Surrogate-model predictions

crystal, space group, case, method, result
SiC, -, "interstitial Zn atoms, q = 0, 3C", ML-r2SCAN, diffusion barrier 1.49 eV
ZrO2, P42/nmc, "Ni migration by the interstitial mechanism, tetragonal, charge +1", surrogate r2SCAN, migration enthalpy 1.13 eV